Surrogate-model predictions

According to ML-predicted HSE06, the Pd_Si-Sn_Si pair in zinc-blende SiGe in F-43m (an ordered alloy) has a binding energy in the neutral charge state of 0.06 eV. According to ML-predicted HSE06, the Be_C substitutional defect with interstitial Fe as its nearest neighbour in 3C-SiC has a neutral complex dissociation energy of 3.68 eV. According to ML-estimated HSE06, substitutional Mg on the Si site and substitutional Be on the Si site on neighbouring sites in quartz (SiO2) in P3221 has a binding energy (positive if they attract) (Fermi level at mid-gap) of -0.85 eV. According to ML-HSE06, one Lu atom in place of a host Be atom in the first coordination shell of Li at an interstitial site in alpha-BeO (remark: shallow levels aren't counted) has a transition level above valence band (-1/-2) of 8.95 eV. At the ML-predicted HSE06 level, the Al_Ga substitutional defect immediately neighbouring Zr substituting for Ga in crystalline InGaZnO4, with Ga and Zn ordered in rows shows a binding energy (positive if they attract) (Al_Ga(0) + Zr_Ga(+1) → Al_Ga–Zr_Ga(+1)) of 0.08 eV. At the ML-HSE06 level, substitutional arsenic on the magnesium sublattice next to a Ga_Mg substitution in rock-salt MgO (remark: shallow levels aren't counted) shows a position of the -1/-2 level above the VBM of 5.75 eV. According to estimated HSE06, the V_Si defect immediately neighbouring a single Ga atom replacing Si in Si2N2O in Cmc21 (remark: shallow levels aren't counted) has a transition level above valence band (0/-1) of 1.98 eV. At the surrogate HSE06 level, Nb at a site normally held by Y immediately neighbouring an extra Be atom between lattice sites in bixbyite Y2O3 (remark: shallow levels aren't counted) shows a thermodynamic -1/-2 level above the valence band of 5.53 eV. At the estimated HSE06 level, the Be_Ga substitutional defect directly beside the O_i defect in β-Ga2O3 shows a binding energy of the neutral pair of 1.58 eV. At the ML-r2SCAN level, Cr interstitial carrying total charge +1 in Al2O3 in R-3c (corundum) shows an energy barrier for diffusion (excluding formation) of 2.93 eV. At the estimated HSE06 level, Ge on Ca's site next to interstitial Co in fluorite CaF2 shows a pair binding energy for a Fermi level at the conduction band's bottom of 1.46 eV. At the surrogate HSE06 level, F on N's site next to Zr on Ga's site in wurtzite GaN in P63mc (remark: shallow levels aren't counted) shows a +3/+1 ionization level above the VBM of 1.89 eV. At the estimated HSE06 level, Mg at a Zr site beside an In_Zr substitution in monoclinic ZrO2 shows a binding energy with pair and constituents neutral of 0.89 eV. According to ML-HSE06, the first-neighbour pair formed by one B atom in place of a host Mo atom and the O-on-S substitution in bulk 2H-MoS2 (remark: shallow levels aren't counted) has an energy of the -2/-3 transition below the conduction band bottom of 0.23 eV. According to ML-estimated HSE06, a complex of a F interstitial and interstitial H in diamond cubic Si in Fd-3m has an energy lowering upon pairing, F_i(+1) + H_i(-1) → F_i–H_i(0) of 1.57 eV. According to estimated HSE06, the Zn_Hf-Na_i pair in Hf0.5Zr0.5O2 in hafnia's polar orthorhombic form, with Hf and Zr in alternate (001) planes has a binding energy (positive if they attract) (Zn_Hf(-1) + Na_i(+1) → Zn_Hf–Na_i(0)) of 0.86 eV. According to estimated r2SCAN, mobile interstitial Sb in the +1 charge state in WS2 in P63/mmc (bulk 2H) has a migration enthalpy of 1.01 eV. At the ML-estimated r2SCAN level, Zr migration by the vacancy mechanism in C in Fd-3m (diamond-cubic, on C's site, paired with a vacancy of C, charge 0) shows a diffusion barrier of 8.14 eV. According to ML-HSE06, the Cl_P-Y_In complex in zinc-blende InP (remark: shallow levels aren't counted) has a +1/0 level relative to the VBM of 1.1 eV. At the estimated HSE06 level, a S_O substitution beside hafnium replacing an indium atom in bixbyite In2O3 shows a defect-pair binding energy for Hf_In(+1) + S_O(+4) → Hf_In–S_O(+5) of -1.37 eV. At the surrogate HSE06 level, a C_i interstitial paired with a Co_i interstitial in rutile GeO2 in P42/mnm shows a stabilization energy of the pair in C_i(+2) + Co_i(+2) → C_i–Co_i(+4) of -0.97 eV. According to ML-r2SCAN, the interstitial Mo atom carrying total charge +2 in SrTiO3 (tetragonal) has a migration enthalpy of 1.61 eV. According to ML-HSE06, Fe on the Hf site paired with Si on the Hf site in polar orthorhombic HfO2 has a binding energy (positive if they attract) (Fe_Hf(+1) + Si_Hf(+1) → Fe_Hf–Si_Hf(+2)) of 0.16 eV. At the ML-estimated HSE06 level, Na at an interstitial site with the K interstitial as its nearest neighbour in bulk 2H-WSe2 shows a binding energy for all-neutral constituents of -0.33 eV. At the ML-r2SCAN level, Co_int with charge +3 in SnO (tetragonal) shows a rate-limiting migration barrier of 0.92 eV. At the estimated r2SCAN level, the 0 state of diffusing Ge interstitials in AlAs in F-43m (zinc-blende) shows a diffusion barrier of 0.94 eV. According to ML-predicted HSE06, I replacing an O atom next to Mn at a Ce site in ceria (CeO2) in Fm-3m (remark: shallow levels aren't counted) has a location of ε(-1/-2) above the valence band edge of 3.01 eV. According to surrogate HSE06, the Se_S substitutional defect and C on the S sublattice side by side in zinc-blende ZnS in F-43m has a binding energy (attraction positive) for C_S(0) + Se_S(0) → C_S–Se_S(0) of 0.31 eV. At the surrogate HSE06 level, Mo on B's site next to interstitial C in zinc-blende BAs shows a binding energy (positive if they attract) (Mo_B(+2) + C_i(0) → Mo_B–C_i(+2)) of 0.62 eV. According to surrogate HSE06, the nearest-neighbour pair of Zn occupying one Al site and substitutional Y on the Al site in wurtzite AlN (remark: shallow levels aren't counted) has a transition level above valence band (0/-1) of 1.02 eV. At the ML-HSE06 level, the C-on-O substitution next to the O interstitial in wurtzite ZnO (remark: shallow levels aren't counted) shows a +4/+3 charge-state transition energy above the VBM of 0.63 eV. According to ML-estimated HSE06, the O vacancy beside Ag in place of one La atom in hexagonal La2O3 in P-3m1 (remark: shallow levels aren't counted) has a ε(-1/-2) referenced to the valence band edge of 4.3 eV.